Estimates, from a fitted model

Columns: ML-estimated bulk modulus [GPa]; ML-estimated Young's modulus [GPa]; ML-estimated melting temperature [K]; ML-estimated hardness [GPa]
GaBr2 12.3 16.6 534 0.56
Fe1 Li1 O4 Si1 115 154 1420 8
C₀.₃Ti₀.₇O₂ 108 132 1459 6.3
Tl2SeBr6 19.3 21.9 677 0.63
MoNb₀.₈₅W₀.₁₅V 222 172 2248 4.6
Br1 S1 Yb1 27.6 43.0 1435 1.9
Ba0.92Pt4Sb4.1Sn7.9 94 100 1157 4.5
Fe₁.₇₂V₀.₂₈O₃ 192 187 1685 8
B3 O7 Ta1 112 186 1403 12
P4 Si3 69 110 1386 9
Ni0.8Zn0.2O 185 217 1998 6.3
Ti₀.₉₈Zr₀.₀₂C 241 456 3301 30
Al1 In1 O3 210 268 2206 12
EuCu3Se4 61 54 1129 1.7
Lu2 O7 W2 186 215 2123 12
Sr₀.₀₈Ca₀.₉₂SeO₄ 74 90 1299 2.8